Output of a DFT surrogate for real and hypothetical materials.

Ca2Pd6Ir (Fm-3m, No. 225); ML-DFT-HSE06; predicted band gap 0.00 eV
amorphous W18Ge11Se71; ML-r²SCAN+rVV10 (remark: a learned potential made the glass); density ρ 5.32 g/cc
LiInP2 (Pbca, No. 61), aluminum replacing phosphorus (AlP); ML-DFT-HSE06 (remark: further charges may be stable); (1+/0) defect level above the top of the valence band 0.39 eV
film of orthorhombic SrIn2O4(001) on orthorhombic Ag2BaSnSe4(010), coincidence cell 2; ML-r²SCAN+rVV10 with HSE06 band edges; VBO (film − the substrate) -2.88 eV
BaSc4In5 (P4/mmm, No. 123); ML-r²SCAN+rVV10; G 24.7 GPa
SrTlV2HO7 (Pmna), (100) surface; ML-DFT-r2SCAN; E_vac − E_VBM 6.71 eV
Cd3TeS2 (I4mm), (100) surface; ML-r²SCAN+rVV10; E_vac − E_VBM 5.85 eV
Ge8H6Cl2CuN2 (C2/m, No. 12); ML-r²SCAN+rVV10; electron band mass 0.73 m₀
Ni2Hf7O12 (I-4m2, No. 119); ML-DFT-r2SCAN; G 80 GPa
lanthanum chromite (LaCrO3) (P-1, No. 2); ML-r²SCAN+U and HSE06; high-frequency dielectric constant 4.82
Li7RhSi8 (R3, No. 146); ML-r²SCAN, quasi-harmonic to first order; direction-averaged linear expansion coefficient αL(300 K) computed with the r2SCAN functional 17.5 ×10⁻⁶ K⁻¹
Ti3ZnCdSe4O4 (P6_3mc, No. 186); ML-DFT-r2SCAN; r2SCAN electronic dielectric constant 10.6
film of hexagonal ZnO(10-10) on orthorhombic Sr3P4(100), coincidence cell 3; ML-r²SCAN+rVV10 with HSE06 band edges; VBO (film − the substrate) -2.10 eV
Si2B3O6N (R32, No. 155); ML-DFT-r2SCAN; bulk elastic modulus 43.0 GPa
La2MgHfO6 (P21/c); ML-DFT-r2SCAN; G 81 GPa
PbTiO3/SrGeO3 heterojunction (substrate: KSbO3(001)); an ML model of a dielectric-dependent hybrid with spin–orbit coupling (remark: this method failed a lab check); VBO (first layer − the second layer) 1.04 eV
amorphous SiO2/HfO2 gate stack with 75% Gd–25% Li oxide dipole layer; ML-DFT-r2SCAN (remark: a learned potential made the glass; this method failed a lab check; the HfO2 is largely crystalline); threshold voltage shift -0.616 V
1L BiOI on a NiSi2(111) electrode; ML-r²SCAN+rVV10; unrelaxed separation energy per unit area 0.28 J m⁻²
TiSi2(010) (Cmcm) on a tetragonal AgAlS2(101) substrate; ML-r²SCAN+rVV10 (remark: this method failed a lab check); ideal work of separation (W_sep) 1.60 J m⁻²
erbium hafnate (Er2Hf2O7) (Fd-3m, No. 227), at 300 K; ML-DFT-r2SCAN; lattice thermal conductivity κl in the absence of isotopic disorder 1.59 W m⁻¹ K⁻¹
KBaF3 (Pnma), (001) surface; ML-DFT-r2SCAN; surface energy 0.36 J m⁻²
NiIrO4 (Cmmm, No. 65), (0 1 0) surface plane; ML-DFT-r2SCAN; electron work function 6.82 eV
amorphous Si0.67Mg0.33O0.835N0.557; ML-DFT-r2SCAN (remark: a learned potential made the glass); ΔEf -2.12 eV atom⁻¹
NiP on InAlP2(001); ML-DFT-r2SCAN; γ_int 1.12 J m⁻²